Neural-network predictions for known or invented materials (not first-principles results).

## Hg₀.₆₈₇₅Mg₀.₃₁₂₅Se/In₀.₆₈₇₅Al₀.₃₁₂₅As₀.₅₆₂₅Sb₀.₄₃₇₅ heterojunction (substrate: Zn₀.₃₇₅Cd₀.₆₂₅Te(001))
ML-HSE06 + spin-orbit coupling results
remark: this method failed a lab check
hole barrier from the first layer into the second: -0.61 eV

## Al₀.₅Ga₀.₅N/In₀.₀₆₂₅Ga₀.₉₃₇₅N heterojunction (substrate: AlN(0001))
ML-HSE06 + spin-orbit coupling results
remark: this method failed a lab check
hole barrier from the first layer into the second: -0.59 eV

## In₀.₀₆₂₅Ga₀.₉₃₇₅Sb/In₀.₁₈₇₅Al₀.₇₅Ga₀.₀₆₂₅As₀.₆₈₇₅Sb₀.₃₁₂₅ heterojunction (substrate: InP(001))
ML-HSE06 + spin-orbit coupling results
remark: this method failed a lab check
hole barrier from the first layer into the second: 0.95 eV

## Si₀.₅Ge₀.₅/Si₀.₄₆₈₇₅Ge₀.₅₃₁₂₅ heterojunction (substrate: Si(110))
ML-HSE06 + spin-orbit coupling results
remark: this method failed a lab check
hole barrier from the first layer into the second: -0.03 eV

## Al0.9375Ga0.0625As0.125P0.875/ZnS0.25Se0.75 on GaAs(001)
ML-HSE06 + spin-orbit coupling results
remark: this method failed a lab check
hole barrier from the first layer into the second: 0.25 eV

## In₀.₂₅Ga₀.₇₅N/Cd₀.₂₅Zn₀.₇₅O heterojunction (substrate: GaN(0001))
ML-HSE06 + spin-orbit coupling results
remark: this method failed a lab check
hole barrier from the first layer into the second: 0.05 eV

## GaAs₀.₂₅Sb₀.₇₅/In₀.₄₃₇₅Al₀.₅₆₂₅As heterojunction (substrate: GaP(001))
ML-HSE06 + spin-orbit coupling results
remark: this method failed a lab check
hole barrier from the first layer into the second: 1.15 eV

## MgSe/In₀.₃₇₅Ga₀.₆₂₅As heterojunction (substrate: InP(110))
ML-HSE06 + spin-orbit coupling results
remark: this method failed a lab check
hole barrier from the first layer into the second: -1.91 eV

## In₀.₇₅Ga₀.₂₅As₀.₈₁₂₅Sb₀.₁₈₇₅/GaSb heterojunction (substrate: GaSb(110))
ML-HSE06 + spin-orbit coupling results
remark: this method failed a lab check
hole barrier from the first layer into the second: -0.40 eV

## In0.5Ga0.5Sb/GaAs0.125Sb0.875 on In0.125Al0.875Sb(001)
ML-HSE06 + spin-orbit coupling results
remark: this method failed a lab check
hole barrier from the first layer into the second: 0.02 eV

## Hg₀.₂₅Mg₀.₇₅S/Hg₀.₆₂₅Cd₀.₃₇₅Se heterojunction (substrate: CdSe(001))
ML-HSE06 + spin-orbit coupling results
remark: this method failed a lab check
hole barrier from the first layer into the second: -0.91 eV

## GaAs₀.₁₂₅Sb₀.₈₇₅/In₀.₆₂₅Ga₀.₃₇₅As₀.₆₂₅Sb₀.₃₇₅ heterojunction (substrate: InAs(001))
ML-HSE06 + spin-orbit coupling results
remark: this method failed a lab check
hole barrier from the first layer into the second: 0.23 eV